Machine-learning estimates, not calculations

crystal & symmetry & case & functional & remark & result \\
\hline
SiC & P63mc & Sn migration by the interstitial mechanism, 4H, charge +4 & surrogate r²SCAN & - & migration barrier 3.47 eV \\
HfO2 & Pca21, No. 29 & complex of a Cd-on-Hf substitution and a Ta-on-Hf substitution (Cd_Hf–Ta_Hf) & ML-HSE & shallow levels aren't counted & (2+/1+) CTL above the VBM 0.37 eV \\
rhombohedral LaAlO3 & - & complex of a F-on-O substitution and a Na-on-Al substitution (F_O–Na_Al) & ML-estimated HSE & shallow levels aren't counted & (2+/1+) CTL above the VBM 0.25 eV \\
wurtzite GaN & P63mc & Hf on Ga's site next to Mg on Ga's site & ML-predicted HSE & - & E_b (Hf_Ga^1+ + Mg_Ga^1- ⇌ (Hf_Ga–Mg_Ga)^0, positive means attraction) 0.54 eV \\
bixbyite In2O3 & - & complex of a Be-on-In substitution and a Ca-on-In substitution (Be_In–Ca_In) & ML-HSE & - & E_b (Be_In^1+ + Ca_In^1- ⇌ (Be_In–Ca_In)^0, positive means attraction) 1.1 eV \\
cubic Sc2O3 & - & complex of a B-on-Sc substitution and the O vacancy (B_Sc–V_O) & ML-predicted HSE & - & E_b (B_Sc^0 + V_O^1+ ⇌ (B_Sc–V_O)^1+, positive means attraction) 0.77 eV \\
HfZrO4 & Pc & Ca on Zr's site next to Zn on Hf's site, an ordered alloy & ML-HSE & - & E_b (Ca_Zr^2- + Zn_Hf^2- ⇌ (Ca_Zr–Zn_Hf)^4-, positive means attraction) -0.42 eV \\
zincblende GaSb & F-43m, No. 216 & complex of a Ta-on-Ga substitution and a Zn-on-Ga substitution (Ta_Ga–Zn_Ga) & ML-predicted HSE & - & E_b (E_F at midgap, positive means attraction) 0.01 eV \\